Properties predicted by machine learning for real and hypothetical materials (not simulated directly)

Rb3La(PO4)2 [P21], (001) surface, from the bulk band edges | ML-HSE06 | E_vac − E_VBM: 5.81 eV
(310)-oriented BiCrGeO₅ surface [C2/c], from the bulk band edges | ML-HSE06 | E_vac − E_VBM: 6.72 eV
(001)-oriented AlSiAsO₆ surface [P1̄], from the bulk band edges | ML-HSE06 | E_vac − E_VBM: 9.61 eV
(010)-oriented BaAg₂SnSe₄ surface [I222], from the bulk band edges | ML-HSE06 | E_vac − E_VBM: 5.01 eV